Estimated by a model fitted to DFT

With ML-estimated r2SCAN+rVV10, we obtain for tetragonal tungsten monoboride (001)/hexagonal tantalum disilicide (10-10) a W_sep of 3.55 J/m2.
Calculations on orthorhombic Pd₃S(001)/orthorhombic Ru₂Si(100) with ML-estimated r2SCAN+rVV10 yield a W_sep of 3.45 J/m2.
With ML-estimated r2SCAN+rVV10, we obtain for tetragonal BST50(100) [perovskite (110)]/orthorhombic lanthanum indate (100) a W_sep of 2.54 J/m2.
Calculations on α-Al(100)/cubic CoGa(110) with ML-estimated r2SCAN+rVV10 yield a W_sep of 3.05 J/m2.
With ML-estimated r2SCAN+rVV10, we obtain for orthorhombic SrNbO₃(010)/cubic scandium trialuminide (100) a W_sep of 2.43 J/m2.
With ML-estimated r2SCAN+rVV10, we obtain for cubic SrHg(100)/tetragonal VNi₃(101) a W_sep of 2.96 J/m2.
Calculations on tetragonal Ta₃B₂(110)/bcc vanadium(100) with ML-estimated r2SCAN+rVV10 yield a W_sep of 5.72 J/m2.
Calculations on cubic germanium(110)/orthorhombic zinc germanium nitride (010) with ML-estimated r2SCAN+rVV10 yield a W_sep of 2.06 J/m2.